Please note that all values here are machine-learned estimates of the indicated method's results, not actual calculations or measurements. Some random noise has been added.

For the pair binding energy (energy of the isolated neutral defects minus that of the neutral pair) of a complex of an extra H atom between lattice sites and a single Co interstitial at nearest-neighbour separation in rhombohedral LaAlO3, ML-estimated HSE06 yields 1.0 eV.
As for an interstitial Nb atom bound to the vacancy-dopant cluster N3V in germanium, the trapping energy (energy released when the neutral cluster binds one more neutral interstitial) with ML-estimated HSE06 comes out at 4.05 eV.
For Sr(111) on W-ended tungsten carbide-type WC(0001) with H at 1.71 monolayer coverage between them (remark: this method has passed no lab check, and failed one on pairs that react), ML-estimated r2SCAN+rVV10 gives the work of separation (relaxed, with the impurity staying on whichever surface gives the lower energy) as about 1.7 J/m².
Note that the ML-estimated r2SCAN solute segregation energy (energy with the dopant at its preferred interface site less that with it in the semiconductor) for an interstitial Mo atom at an interface site in the Cd/Si(110) stack (remark: an idealized interface) is -1.0 eV.
For the defect-defect binding energy of the nearest-neighbour configuration of Bi at a site normally held by Si and interstitial Fe in Si (Fd-3m) (remark: all defects neutral), ML-estimated HSE06 yields -0.1 eV.
ML-estimated HSE06 pair binding strength (energy by which the neutral pair lies below its separate neutral constituents) for bulk 2H-WSe2 containing a single Nb atom replacing W and the Ag interstitial as nearest neighbours: about 1.3 eV.
The neutral-pair binding energy for a pair of adjacent defects in Si comprising the B interstitial and the Zn interstitial, according to ML-estimated HSE06, is about 1.87 eV.
For a system consisting of the B4V cluster in germanium after capturing an interstitial Al atom, the ML-estimated HSE06 sequential binding energy (energy with which the preformed neutral cluster holds one further neutral interstitial) is about 5.5 eV.
The entry for the interface between Bi(0001) and Al-ended V2AlC(0001) (211 MAX structure) containing 4.4 atoms of Cr per square nanometre (remark: not checked against measurements) records the ML-estimated r2SCAN separation energy per unit area (after relaxation, impurity kept on the side that minimizes the energy) as 1.2 J/m².
